Machine-learning estimates, not calculations

surrogate r²SCAN+rVV10 predicts that P63/mmc Zn(0001) covered by Cmcm BaPd(010) has a work of separation (WoS) of 1.34 J m⁻². surrogate r²SCAN+rVV10 predicts that W(110) on top of MgWO4(−111) (remark: this method failed a lab check: a work of adhesion's change between two substrates) has an interfacial cleavage energy of 1.86 J m⁻². surrogate r²SCAN+rVV10 predicts that Pnnm FeP2(010) covered by C2/m NbTe2(20-1) (remark: this method failed a lab check: work of separation) has a work of separation (WoS) of 0.54 J m⁻². surrogate r²SCAN+rVV10 predicts that Pnma Ni2Si(100) covered by I41/amd Sn(110) has a work of separation (WoS) of 2.73 J m⁻². surrogate r²SCAN+rVV10 predicts that Fm-3m TaN(100) covered by Im-3m Na(111) has a work of separation (WoS) of 0.64 J m⁻². surrogate r²SCAN+rVV10 predicts that F-43m AgI(100) covered by Pnma NiGe(001) (remark: this method failed a lab check: work of separation) has a work of separation (WoS) of 0.65 J m⁻². surrogate r²SCAN+rVV10 predicts that P213 PtAl(111) covered by Fm-3m Ir(111) has a work of separation (WoS) of 3.99 J m⁻². surrogate r²SCAN+rVV10 predicts that P-62m Pd2Si(11-21) on I4/mmm Hf3Te2(001) has a work of separation (WoS) of 0.75 J m⁻².